Values estimated by a neural network for known or invented materials (not calculations):

Compound; Space group; System; Theory; Diffusion barrier [eV]
ZnSi2Pb3O9; R-3; migration of the Pb vacancy, ion charge: 2, path: the easiest; ML-HSE06 on a learned potential's paths; 1.83